Surrogate-model predictions

| compound | symmetry | system | theory | migration barrier [eV] |
|---|---|---|---|---|
| In2O3 | Ia-3 | Fe migration by the vacancy mechanism, bixbyite, on In's site, paired with a vacancy of In, charge -4 | surrogate r²SCAN | 2 |